ML estimates for materials that may not exist:

We ran ML-r²SCAN+rVV10 on bilayer As2O3 (remark: this method failed a lab check) and found that its work of adhesion (W_ad) is 0.285 J/m2. We ran ML-DFT (r2SCAN) on Y3Pd on amorphous HfO2 (remark: a learned potential made the glass; this method failed a lab check) and found that its gate electrode EWF is 3.28 eV. When the junction between lead titanate and BaHf0.25Ti0.75O3 (substrate: BaTiO3(001)) is calculated with an ML model of a dielectric-dependent hybrid with spin–orbit coupling (remark: this method failed a lab check), the CBO (BaHf0.25Ti0.75O3 − PbTiO3) is -0.05 eV. We ran ML-r²SCAN+U+rVV10 on rhombohedral CsNi2SnO3(AsO4) in R-3, rhombohedral and found that its shear modulus G is 32.4 GPa. When amorphous Al81Zr13Si6 oxide is calculated with ML-r²SCAN+rVV10 (remark: a learned potential made the glass), the energy of formation from the elements is -3.27 eV atom⁻¹. When the (101) surface of SrCa2Be2ZnGe3 in C222 is calculated with ML-DFT (LDA), the surface energy is 1.11 J/m2. When a neutral vacant antimony site in monoclinic In3B2Sb3Te5 in C2/c, monoclinic (Sb-rich conditions) is calculated with ML-r²SCAN+rVV10, the formation enthalpy is 1.82 eV. When the (0001) face of rhombohedral Rh2AlPt5 in R-3m, rhombohedral is calculated with ML-DFT (r2SCAN), the surface energy is 1.30 J/m2.